Estimates from a network trained on simulations for real and hypothetical materials.

Hf3Ni4Bi4 intermetallic [I-42m, no. 121], vanadium substituting for bismuth, at the chemical potential limit most favorable to the defect / ML-r²SCAN with HSE06 band edges (remark: further charges may be stable) / formation energy at the VBM for charge state +2 2.71 eV